Surrogate-model predictions

crystal, functional, remark, work of separation [J m-2]
Al(111)/VC(110) (rock salt type) interface, estimated r²SCAN+rVV10, "this method has passed no lab check, and failed one on pairs that react", 3.64
BaTiF6(11-20) with an Au(111) overlayer, estimated r²SCAN+rVV10, this method failed a lab check: work of separation, 0.32
Cd(0001) on Ta-ended TaN(0001) (ε-TaN structure), estimated r²SCAN+rVV10, "this method has passed no lab check, and failed one on pairs that react", 3.39
Pm-3m NdCd(100) on R-3m NaTmS2(10-14), estimated r²SCAN+rVV10, this method failed a lab check: work of separation, 1.76